Estimated by a model fitted to DFT

compound & theory & remark & result \\
\hline
Sc$_5$Si$_3$(0001) [P6$_3$/mcm]/HfC(100) [Fm-3m] stack & ML-r2SCAN+rVV10 & - & work per unit area to separate the interface into two free surfaces 2 J m-2 \\
K$_3$As(0001) [P6$_3$/mmc]/HfSe$_2$(0001) [P-3m1] stack & ML-r2SCAN+rVV10 & - & work per unit area to separate the interface into two free surfaces 0.5 J m-2 \\
ZrTe(11-20) [P-6m2]/RhSi(111) [P2$_1$3] stack & ML-r2SCAN+rVV10 & - & work per unit area to separate the interface into two free surfaces 2.7 J m-2 \\
Zr$_3$Ge(100) [P4$_2$/n]/YSi$_2$(001) [I4$_1$/amd] stack & ML-r2SCAN+rVV10 & - & work per unit area to separate the interface into two free surfaces 3.3 J m-2 \\
Ta$_4$N$_5$(001) [I4/m]/InI(010) [Cmcm] stack & ML-r2SCAN+rVV10 & this method failed a lab check: work of separation & work per unit area to separate the interface into two free surfaces 0.9 J m-2 \\
HfGe$_2$(010) [Cmcm]/TiTe$_2$(0001) [P-3m1] stack & ML-r2SCAN+rVV10 & - & work per unit area to separate the interface into two free surfaces 1.1 J m-2 \\
Ti$_2$AlC(0001) [P6$_3$/mmc]/TlBiTe$_2$(0001) [R-3m] stack & ML-r2SCAN+rVV10 & this method failed a lab check: work of separation & work per unit area to separate the interface into two free surfaces 2.4 J m-2 \\
Na(110)/O-terminated PtCoO$_2$(0001) & ML-r2SCAN+rVV10 & this method has passed no lab check, and failed one on pairs that react & reversible work per unit area to separate the interface into two free surfaces 3.4 J m-2 \\
YZn(111) [Pm-3m]/LuRh$_2$(111) [Fd-3m] stack & ML-r2SCAN+rVV10 & - & work per unit area to separate the interface into two free surfaces 4.6 J m-2 \\
Bi$_2$Ir$_2$O$_7$(111) [Fd-3m]/Sr$_2$NI(0001) [R-3m] stack & ML-r2SCAN+rVV10 & this method failed a lab check: work of separation & work per unit area to separate the interface into two free surfaces 0.3 J m-2 \\
TiSi$_2$(010) [Cmcm]/MgCu$_2$(100) [Fd-3m] stack & ML-r2SCAN+rVV10 & - & work per unit area to separate the interface into two free surfaces 3.2 J m-2 \\
RbYS$_2$(10-14) [R-3m]/GeTe(11-20) [R3m] stack & ML-r2SCAN+rVV10 & - & work per unit area to separate the interface into two free surfaces 0.4 J m-2 \\
Re(0001) [P6$_3$/mmc]/Rh(100) [Fm-3m] stack & ML-r2SCAN+rVV10 & - & work per unit area to separate the interface into two free surfaces 5.4 J m-2 \\
LaH$_2$(111) [Fm-3m]/Re(0001) [P6$_3$/mmc] stack & ML-r2SCAN+rVV10 & - & work per unit area to separate the interface into two free surfaces 2.7 J m-2 \\
HoMg(110) [Pm-3m]/CdTe(110) [F-43m] stack & ML-r2SCAN+rVV10 & this method failed a lab check: work of separation & work per unit area to separate the interface into two free surfaces 1.6 J m-2 \\
InAs(110) [F-43m]/TbNiSb(110) [F-43m] stack & ML-r2SCAN+rVV10 & - & work per unit area to separate the interface into two free surfaces 1.6 J m-2 \\
TaNi$_3$(100) [Pmmn]/Ga(100) [Cmce] stack & ML-r2SCAN+rVV10 & - & work per unit area to separate the interface into two free surfaces 3.3 J m-2 \\
P4/mmm CoPt(101) on Im-3m Ta(100) & ML-r2SCAN+rVV10 & - & work per unit area to separate the interface into two free surfaces 4.8 J m-2 \\
TlBr(110) [Pm-3m]/ThNiSn(110) [F-43m] stack & ML-r2SCAN+rVV10 & - & work per unit area to separate the interface into two free surfaces 1.3 J m-2 \\
I4/mcm Mo2B(101) on P63/mmc Ta3AlC2(0001) & ML-r2SCAN+rVV10 & - & work per unit area to separate the interface into two free surfaces 5.5 J m-2 \\
Fm-3m Co2MnSn(100) on Pm-3m TmMg(100) & ML-r2SCAN+rVV10 & - & work per unit area to separate the interface into two free surfaces 3.8 J m-2 \\
Zr$_2$Si(101) [I4/mcm]/CdGeAs$_2$(110) [I-42d] stack & ML-r2SCAN+rVV10 & this method failed a lab check: work of separation & work per unit area to separate the interface into two free surfaces 2.5 J m-2 \\
Yb(111) [Fm-3m]/W(111) [Im-3m] stack & ML-r2SCAN+rVV10 & - & work per unit area to separate the interface into two free surfaces 2.7 J m-2 \\
HoHg(110) [Pm-3m]/YMg(100) [Pm-3m] stack & ML-r2SCAN+rVV10 & - & work per unit area to separate the interface into two free surfaces 2.1 J m-2 \\